Machine-learning estimates, not calculations

ML-r²SCAN+rVV10 run on Pnma SrNbO3(010) on Cmc21 Ca3Ti2O7(100) (remark: this method failed a lab check: work of separation) finished: ideal work of separation = 3.1 J m-2
ML-r²SCAN+rVV10 run on orthorhombic ZrSi (010) on top of orthorhombic YCuS2 (100) (remark: this method failed a lab check: work of separation) finished: ideal work of separation = 0.9 J m-2
ML-r²SCAN+rVV10 run on Pm-3m BaSnO3(110) on R-3m NaInSe2(01-12) finished: ideal work of separation = 0.7 J m-2
ML-r²SCAN+rVV10 run on cubic ScAl3 (111) on top of cubic BaMoO3 (111) finished: ideal work of separation = 3.3 J m-2
ML-r²SCAN+rVV10 run on CrB-type TaB (010) on top of cubic SrCl2 (110) (remark: this method failed a lab check: work of separation) finished: ideal work of separation = 0.9 J m-2
ML-r²SCAN+rVV10 run on Pna21 ZnCl2(010) on I4/mcm RbN3(101) finished: ideal work of separation = 0.6 J m-2
ML-r²SCAN+rVV10 run on P4/mmm NbRu(110) on I4/mmm Ba2PbO4(001) (remark: this method failed a lab check: work of separation) finished: ideal work of separation = 3.3 J m-2
ML-r²SCAN+rVV10 run on cubic Co2MnSi (111) on top of monoclinic TaSb2 (001) finished: ideal work of separation = 4 J m-2
ML-r²SCAN+rVV10 run on Fe (110)–rutile-type SiO2 (100) interface (remark: this method failed a lab check: a work of adhesion's change between two substrates) finished: ideal work of separation = 0.9 J m-2
ML-r²SCAN+rVV10 run on cubic TmAu (110) on top of cubic LiBr (100) (remark: this method failed a lab check: work of separation) finished: ideal work of separation = 0.6 J m-2
ML-r²SCAN+rVV10 run on cubic PdCu3 (100) on top of cubic SrTiO3 (100) (remark: this method failed a lab check: work of separation) finished: ideal work of separation = 1.5 J m-2
ML-r²SCAN+rVV10 run on hexagonal NbB2 (10-11) on top of scheelite-type CaZnF4 (112) (remark: this method failed a lab check: work of separation) finished: ideal work of separation = 1 J m-2
ML-r²SCAN+rVV10 run on Fm-3m Rh(111) on Fm-3m NaF(100) (remark: this method failed a lab check: work of separation) finished: ideal work of separation = 0.4 J m-2
ML-r²SCAN+rVV10 run on cubic TiW (100) [bcc (100)] on top of cubic FeSi (100) (remark: this method failed a lab check: work of separation) finished: ideal work of separation = 5.2 J m-2
ML-r²SCAN+rVV10 run on cementite-type Cr3C (001) on top of orthorhombic NiGe (011) finished: ideal work of separation = 4.4 J m-2
ML-r²SCAN+rVV10 run on tetragonal MoO2 (100) on top of rhombohedral MgAl2Se4 (0001) (remark: this method failed a lab check: work of separation) finished: ideal work of separation = 0.2 J m-2
ML-r²SCAN+rVV10 run on cubic LaSn3 (100) on top of cubic ScPt3 (111) finished: ideal work of separation = 2.8 J m-2
ML-r²SCAN+rVV10 run on P63/mmc Hf(10-11) on Pnma K2SO4(100) (remark: this method failed a lab check: work of separation) finished: ideal work of separation = 0.8 J m-2
ML-r²SCAN+rVV10 run on P63/mmc Ti2InN(0001) on I-42d CuGaTe2(103) (remark: this method failed a lab check: work of separation) finished: ideal work of separation = 2.8 J m-2
ML-r²SCAN+rVV10 run on Sc (0001)–LaGaO3 (100) interface (remark: this method failed a lab check: a work of adhesion's change between two substrates) finished: ideal work of separation = 3.6 J m-2
ML-r²SCAN+rVV10 run on orthorhombic Na2PtO2 (011) on top of tetragonal CuAlS2 (110) finished: ideal work of separation = 0.8 J m-2
ML-r²SCAN+rVV10 run on Pb (001)–MoO2 (010) interface (remark: this method has passed no lab check, and failed one on pairs that react) finished: ideal work of separation = 0.6 J m-2
ML-r²SCAN+rVV10 run on Fm-3m Au(100) on P6/mmm YSi2(11-20) finished: ideal work of separation = 2.2 J m-2
ML-r²SCAN+rVV10 run on rhombohedral AlF3 (01-12) on top of orthorhombic SrGd2O4 (001) finished: ideal work of separation = 1.1 J m-2
ML-r²SCAN+rVV10 run on rock-salt LiI (110) on top of cubic SnF3 (110) finished: ideal work of separation = 0.3 J m-2
ML-r²SCAN+rVV10 run on cubic ZrMo2 (110) on top of orthorhombic Rb2S3 (100) (remark: this method failed a lab check: work of separation) finished: ideal work of separation = 3.5 J m-2
ML-r²SCAN+rVV10 run on C2/m TiO(20-1) on Fm-3m CrN(100) (remark: this method failed a lab check: work of separation) finished: ideal work of separation = 3.6 J m-2
ML-r²SCAN+rVV10 run on Im-3m Ta(100) on Pm-3m LaAlO3(100) (remark: this method failed a lab check: work of separation) finished: ideal work of separation = 2.1 J m-2
ML-r²SCAN+rVV10 run on cubic TiRu (100) on top of orthorhombic antiperovskite Sr3SiO (010) (remark: this method failed a lab check: work of separation) finished: ideal work of separation = 1.5 J m-2
ML-r²SCAN+rVV10 run on P-62m Pd2Si(11-21) on P6/mmm LaCu2(0001) finished: ideal work of separation = 2.7 J m-2
ML-r²SCAN+rVV10 run on CsCl-type NdZn (110) on top of cubic KZnF3 (110) (remark: this method failed a lab check: work of separation) finished: ideal work of separation = 1.4 J m-2
ML-r²SCAN+rVV10 run on tetragonal WSi2 (101) on top of fcc Pt (100) finished: ideal work of separation = 4.8 J m-2